| Crystal | Space group | Case | Method | Remark | Result |
|---|---|---|---|---|---|
| strontium bismuth gallium sulfide (Sr2BiGaS5) | Cmc2_1 | - | ML-r²SCAN | - | effective mass of electrons 0.4 m0 |
| a-Zr0.8Mg0.2O1.8/Ge gate stack | - | - | ML-r2SCAN with hybrid band edges | a learned potential made the glass; this method failed a lab check | ΔE_c (Zr0.8Mg0.2O1.8 relative to Ge) 2.3 eV |
| Zr3Mn on an a-ZrO2 substrate | - | - | ML-r²SCAN | a learned potential made the glass; this method failed a lab check | effective work function of the metal on the dielectric 3.7 eV |
| ZnMnSc4O8 | C2/m | - | ML-HSE06 | - | electronic dielectric constant 3.9 |
| Cu3Sb2Se15W7 | P-31m | - | ML-r²SCAN | - | estimated band-gap energy 0.0 eV |
| Cs3F2O3P | Fmm2 | (201) face, from the bulk band edges | ML-HSE06 | - | IP 5.3 eV |
| Al(111) contact on MgAl2C2(10-11) | - | - | ML-r2SCAN+rVV10 with HSE06 band edges | this method failed a lab check | electron injection barrier 1.6 eV |
| magnesium nickel beryllium phosphide (MgNiBeP2) | P3m1 | - | ML-r²SCAN | - | shear modulus 48 GPa |